| formula | symmetry | case | theory | remark | result |
|---|---|---|---|---|---|
| scandium monotelluride | P6_3/mmc, #194 | - | ML-r²SCAN | - | average linear thermal expansivity at room temperature 13.4 ppm/°C |
| bilayer ThTe5 | - | - | ML-r2SCAN+rVV10 | this method failed a lab check | work of separation 0.275 J/m2 |
| BaLaAgSe3 | Cmcm | neutral Se vacancy, Se-rich | ML-r2SCAN+rVV10 | - | defect formation enthalpy ΔH_f 3.17 eV |
| Hf(0001)/α-In2Se3 monolayer (octahedral In down) contact | - | - | ML-r2SCAN+rVV10 with HSE06 band edges | this method failed a lab check | n-type Schottky barrier 0.40 eV |
| amorphous Ta41Al30Si21Sr8 oxide | - | - | ML-r²SCAN | a learned potential made the glass | ΔE_form -3.04 eV atom⁻¹ |
| Bi2YO4Se | Cmm2, #35 | - | ML-r²SCAN | - | shear modulus of elasticity 33.3 GPa |
| amorphous silicon hafnium tantalum oxide (Si0.68Hf0.29Ta0.03O2.015) | - | - | ML-r2SCAN+rVV10 | a learned potential made the glass | Young's modulus 73 GPa |
| Li3O | P-3m1, #164 | (01-11) surface plane | ML-RPBE | - | ΔE_Cl (RPBE) -2.55 eV |
| interface of La0.5Bi0.5Al0.75Sc0.25O3 with LaAl0.5In0.5O3, strained to KTaO3 (001) | - | - | an ML model of a dielectric-dependent hybrid + SOC | this method failed a lab check | conduction band offset ΔE_c (positive if lower in La0.5Bi0.5Al0.75Sc0.25O3) 1.69 eV |
| Sb(0001) on Li2O(111) (antifluorite structure) | - | - | ML-r2SCAN+rVV10 with HSE06 band edges | - | n-type Schottky barrier 5.43 eV |
| Be2Co9Ge4 | I-42m, #121 | - | ML-r²SCAN | - | bulk modulus B 191 GPa |
| Ca2Gd2O5 | P-1 | - | ML-r²SCAN | - | optical dielectric constant 3.85 |
| Si7Sn2Sb4O22 | P6_3/m, #176 | - | ML-HSE | - | estimated VBM–CBM gap 4.09 eV |
| CdGeO3 | R-3 | Cd and Ge on each other's sites, charge: 0 | ML-r²SCAN | - | antisite pair formation energy (nearby sites) 3.25 eV |
| FeNiSi2 | P2_1, #4 | (001) surface plane | ML-r²SCAN | - | surface formation energy 1.96 J/m2 |
| La4Lu2Li2N7 | R-3m, #166 | - | ML-r²SCAN | - | enthalpy of formation -1.39 eV atom⁻¹ |
| CoSnAs2O8 | P2_1/m, #11 | - | ML-r2SCAN+U | - | enthalpy of formation -1.53 eV atom⁻¹ |
| ScGa2 contact on Cd2SeTe(110) | - | - | ML-r2SCAN with HSE06 band edges | this method failed a lab check | n-type Schottky barrier -0.27 eV |
| Ca5Y7Ga18Ge6Pd12 | P4/nmm | Ca migration by the vacancy mechanism, path: the easiest | ML-r2SCAN on a learned potential's paths | - | diffusion energy barrier 1.88 eV |
| Th2AgTe6 | Pm, #6 | - | ML-r2SCAN, from the Fermi surface | - | ⟨ω_p⟩ 2.65 eV |
| Zn(0001) bonded to β-YF3-type YF3(111) | - | - | ML-r2SCAN+rVV10 with HSE06 band edges | - | n-type Schottky barrier 4.01 eV |
| SnBaLi2 | Pmmn, #59 | (001) surface plane | ML-r²SCAN | - | surface formation energy 0.47 J/m2 |
| Al(111) bonded to Ca-ended orthorhombic perovskite-type CaTiO3(010) | - | - | ML-r2SCAN+rVV10 with HSE06 band edges | - | n-type Schottky barrier 0.21 eV |
| platinum monoboride | P2_13, #198 | paired Pt-on-B and B-on-Pt antisites, charge: 0 | ML-r²SCAN | - | antisite pair formation energy (nearby sites) 2.60 eV |